crystal & space group & method & single-crystal elastic constant C13 [GPa] \\
\hline
BrCeIO2Pr & P-6m2, No. 187 & ML-r2SCAN+U & 23 \\